# Surrogate-model predictions (not simulated directly)

Q: What does ML-r2SCAN give for RbBaHf6N9 (space group C2)?
A: The high-frequency dielectric constant ε∞ (r2SCAN) is 6.63.

Task: estimate the ML-r2SCANh result for PbZrO3 (space group P3).
Answer: optical dielectric constant 4.72

Task: estimate the ML-r2SCAN result for Tb2SeS2 (space group Immm).
Answer: optical dielectric constant 5.72

Task: estimate the ML-HSE06, on the structure from r2SCANh result for RuPrBa2O6 (space group Fm-3m).
Answer: HSE06 electronic dielectric constant 5.04